Estimates, from a fitted model

For each compound: ML-estimated forbidden gap [eV]; ML-estimated ε_∞; ML-estimated characteristic Debye temperature [kelvins]; ML-estimated volume per atom [Å³]
K3Nb2As0.5P0.5Se11 1.56, 6.2, 170, 28.0
CdNa2SiS4 3.31, 4.14, 260, 23.1
InP0.96Sb0.04 1.25, 9.8, 300, 25.7
AgF6GeLi 5.40, 1.99, 280, 12.72
AgBS2 3.36, 6.3, 280, 16.60
Ni2Zn3CaSr6As8 0.70, 9.9, 260, 24.3
EuNaP4O12 3.48, 2.63, 420, 12.72
KMg2BO3F2 7.72, 2.10, 480, 13.04
orthorhombic Ga4CN3O (No. 36) 3.46, 4.55, 560, 12.16
InBa7N6 0.91, 6.5, 200, 24.7
AlCd3Si3Ag7S14 2.73, 5.5, 240, 21.8
CrSnLi2O6 2.29, 4.22, 460, 11.40
BeBr4Li2 6.74, 2.97, 190, 24.0
Cu0.5Zn0.5Bi2O4 1.76, 5.6, 260, 14.71
CoVGd2O6 1.02, 5.5, 420, 11.52
SrZn0.25Mg0.75O2 5.06, 3.38, 470, 13.56
CaLaIn0.92Fe0.08TeO6 2.95, 4.08, 360, 14.40
CsSbSe3 1.63, 6.2, 130, 34.3
K6Nb2.9Ta1.1S25 1.95, 4.98, 210, 24.8
ZnRb2Te2 3.08, 4.31, 140, 38.5
SrC4O4 3.82, 2.84, 320, 13.80
Sn0.87Cu0.13S2 1.46, 7.3, 250, 22.8
Pb3In4O12 2.13, 5.4, 340, 12.72
SrBiAs2O6 3.13, 3.95, 270, 15.79